Estimates, from a fitted model

# ML-estimated Debye temperature [kelvins]; ML-estimated bulk modulus [gigapascals]; ML-estimated formation enthalpy [eV/atom]; ML-estimated thermal conductivity [W/(cm K)]
Tb5Pr3Ga9Ir6 222, 100, -0.82, 0.095
Co2AsSn3 314, 110, -0.19, 0.154
FeY2Ge2 342, 90, -0.76, 0.0237
Y3Sc5O12 617, 170, -3.95, 0.063
Mo5SnB2 431, 250, -0.26, 0.198
Li2PdAu 237, 80, -0.47, 1.29
TaNiSi 412, 220, -0.65, 0.101
Nd0.4Ce1.6Re3Si5 331, 160, -0.62, 0.0283